Surrogate-model predictions

## HfZrO4 (space group Pc), Mn on Zr's site next to a vacancy of O, an ordered alloy
ML-estimated HSE06 results
binding energy (positive if they attract) (Fermi level at mid-gap): 1.54 eV

## wurtzite ZnO (space group P63mc), Y_Zn-Li_i pair
ML-HSE06 results
fixed-charge binding energy for Y_Zn(+1) + Li_i(+1) → Y_Zn–Li_i(+2): -0.39 eV

## BAs, +2 state of the Ti interstitial, zinc-blende
surrogate HSE06 results
energy barrier for diffusion (excluding formation): 2.63 eV

## bixbyite In2O3, complex of rhenium in place of one indium atom and an extra, interstitial oxygen atom
ML-predicted HSE06 results
remark: shallow levels aren't counted
E(+2/+1) − E_VBM: 1.78 eV

## HfO2 (space group Pca21), W on Hf's site next to interstitial Be
ML-HSE06 results
remark: shallow levels aren't counted
+2/0 level relative to the VBM: 4.22 eV

## zinc-blende GaAs (space group F-43m), first-neighbour pair formed by the C-on-Ga substitution and the Sc-on-Ga substitution
estimated HSE06 results
energy lowering upon pairing, C_Ga(+1) + Sc_Ga(0) → C_Ga–Sc_Ga(+1): 0.2 eV

## zinc-blende InP (space group F-43m), single O atom replacing P next to a single Sc atom replacing In
ML-predicted HSE06 results
remark: shallow levels aren't counted
ε(+1/0) referenced to the valence band edge: 1.15 eV

## wurtzite GaN (space group P63mc), first-neighbour pair formed by an extra Mn atom between lattice sites and one Be atom in place of a host Ga atom
ML-predicted HSE06 results
remark: shallow levels aren't counted
transition level for +1/0 relative to the VBM: 2.21 eV